compound & symmetry & method & average speed of sound [km/s] \\
\hline
silver monohydride & I4$_1$/acd & ML-r²SCAN & 1.59 \\
Ti$_2$MnCo$_5$B$_2$ & P4/mbm & ML-r²SCAN & 4.72 \\
SrAu2Sn & P63/mmc & ML-r²SCAN & 1.69 \\
La3CoSi3 & C2/m & ML-r²SCAN & 2.90 \\
NiCuGe & Pnma & ML-r²SCAN & 2.62 \\
La$_2$Pt$_2$O$_5$ & P4$_2$/m & ML-r²SCAN & 2.77 \\
SrCa$_2$Be$_4$Zn$_2$ & P2/m & ML-r²SCAN & 3.03 \\
Mg$_{27}$Al$_9$Cu$_{16}$ & Cmcm & ML-r²SCAN & 3.69 \\
La$_2$Cu$_2$O$_5$ & Cmcm & ML-r²SCAN+U & 3.31 \\
magnesium dioxide & C2/m & ML-r²SCAN+U & 5.36 \\
Y$_4$CuSe$_2$S & P2/m & ML-r²SCAN+rVV10 & 3.01 \\
Cr$_3$Ni$_{12}$In & P4/mmm & ML-r²SCAN & 3.58 \\